Surrogate-model predictions

Formula; Space group; Case; Method; Remark; Result
c-boron arsenide; -; K-Te pair (K_i–Te_As); estimated HSE06; shallow levels aren't counted; transition level ε(2+/0) measured from the VBM 1.63 eV
GaN; P63mc; Cr migration by the interstitial mechanism, wurtzite, charge +1; ML-estimated r²SCAN; -; migration barrier 1.37 eV
hafnia (HfO2); Pca21; C-Sn pair (C_i–Sn_Hf); estimated HSE06; -; pair binding energy ((Sn_Hf-C_i)²⁻ formed from Sn_Hf⁰ + C_i²⁻, positive if bound) 0.64 eV
zinc-blende aluminum arsenide; -; interstitial N diffusion, q=+1; ML-predicted r²SCAN; -; migration barrier 1.63 eV
monoclinic zirconium dioxide; P21/c; Cl-Cd pair (Cl_O–Cd_Zr); ML-HSE06; -; pair binding energy ((Cd_Zr-Cl_O)³⁺ formed from Cd_Zr⁰ + Cl_O³⁺, positive if bound) 1.4 eV
wurtzite BeO; P63mc; Ag on Be's site next to B on Be's site; surrogate HSE06; -; pair binding energy ((Ag_Be-B_Be)⁰ formed from Ag_Be⁻ + B_Be⁺, positive if bound) 1.08 eV
bulk 2H-tungsten diselenide; -; interstitial Ga diffusion, q=0; ML-estimated HSE06; -; migration barrier 1.32 eV
w-aluminum nitride; -; vacancy-P pair (V_N–P_Al); surrogate HSE06; shallow levels aren't counted; transition level ε(2-/3-) measured from the VBM 5.26 eV
hcp cobalt; -; Co-vacancy-assisted migration of Co-site N; estimated r²SCAN; -; migration barrier 0.95 eV
HZO (HfZrO4); Pc; Zr-S pair (Zr_i–S_O), atomically ordered alloy; ML-predicted HSE06; shallow levels aren't counted; transition level ε(4+/2+) measured down from the CBM 2.02 eV
zinc-blende SiGe; F-43m; B on Si's site next to Re on Si's site, an ordered alloy; ML-estimated HSE06; shallow levels aren't counted; transition level ε(+/0) measured from the VBM 0.37 eV
sapphire (aluminum oxide); -; Sr-Ga pair (Sr_Al–Ga_Al); estimated HSE06; -; pair binding energy ((Ga_Al-Sr_Al)⁰ formed from Ga_Al⁰ + Sr_Al⁰, positive if bound) 0.15 eV